Machine-learning estimates, not calculations

CoSi2 (Fm-3m), Be hopping via vacancies, fluorite-type, on Co's site, paired with a vacancy of Co by estimated r2SCAN → long-range migration barrier 2.39 eV
bixbyite Y2O3, Ge_i [-2] by ML-HSE06 → migration barrier 1.36 eV
GaSb, 0 state of the interstitial Sn atom, zinc-blende by ML-predicted HSE06 → activation energy for migration 0.84 eV
ZnSe, 0 state of Se-site Te with an adjacent Se vacancy, zinc-blende by ML-estimated HSE06 → rate-limiting migration barrier 2.47 eV